Surrogate-model predictions

fluorite CaF2, Li_Ca-V_Ca complex
functional: ML-predicted HSE06
neutral-state association energy: 1.05 eV

alpha-Al2O3 (R-3c), extra Mn atom between lattice sites in the first coordination shell of the Mn interstitial
functional: estimated HSE06
energy lowering upon pairing, Mn_i(+1) + Mn_i(+1) → Mn_i–Mn_i(+2): 0.97 eV

zinc-blende GaP, F_P-F_P complex
functional: estimated HSE06
binding energy at E_F = the valence band's top: -0.68 eV

α-quartz SiO2, Mg on Si's site next to Sr on Si's site
functional: ML-HSE06
pair binding energy (Mg_Si(-1) + Sr_Si(-1) → Mg_Si–Sr_Si(-2)): 1.74 eV

β-Si3N4, nearest-neighbor pair of Ti on the Si site and Se substituting for N
functional: ML-HSE06
binding energy for Se_N(0) + Ti_Si(-1) → Se_N–Ti_Si(-1): 1.6 eV

diamond, nitrogen at a carbon site next to scandium on the carbon site
functional: estimated HSE06
binding energy (positive if they attract) (N_C(+1) + Sc_C(-1) → N_C–Sc_C(0)): 3.51 eV

monoclinic HfO2, As in place of one Hf atom next to a missing O atom
functional: ML-estimated HSE06
reaction energy gain for As_Hf(+1) + v_O(+2) → As_Hf–v_O(+3): 0.3 eV

wurtzite AlN, Li on the Al sublattice and the Al monovacancy on neighbouring sites
functional: estimated HSE06
binding energy (attraction positive) for Li_Al(-2) + v_Al(-3) → Li_Al–v_Al(-5): -2.38 eV